Approximate values from a learned model for possibly hypothetical materials

Compound	Theory	Remark	Tensile modulus [GPa]
amorphous GeSbTeSe (atomic ratio Ge:Sb:Te:Se = 35:18:30:17)	ML-r2SCAN+rVV10	a learned potential made the glass	27.7
amorphous Si40Se30Te30	ML-r2SCAN+rVV10	a learned potential made the glass	19.2
amorphous HfWO (atomic ratio Hf:W:O = 66:27:7, 2.595 g/cc)	ML-r2SCAN+rVV10	a learned potential made the glass	135
amorphous Zn₄₂.₁Bi₆.₃O₅₁.₆	ML-r2SCAN+rVV10	a learned potential made the glass	75
amorphous In₂₅.₁Ge₉Sn₃.₄O₆₂.₅	ML-r2SCAN+rVV10	a learned potential made the glass	102
amorphous Sn₁₄.₇Zr₁₃.₆Zn₇.₅O₆₄.₂	ML-r2SCAN+rVV10	a learned potential made the glass	125
amorphous Hf₂₆.₆La₁₅O₂₄N₃₄.₅	ML-r2SCAN+rVV10	a learned potential made the glass	115
amorphous Ta₁₄.₃Si₉La₆.₆Ba₃.₃O₆₆.₈	ML-r2SCAN+rVV10	a learned potential made the glass	73